Mg<sub>3</sub>Ti [Pm-3m, no. 221]; ML-r²SCAN; interband contribution to ε<sub>2</sub> at 0.75 eV 43.5
Sr5BeP [P4/mmm]; ML-r²SCAN; interband contribution to ε<sub>2</sub> at 0.75 eV 22.6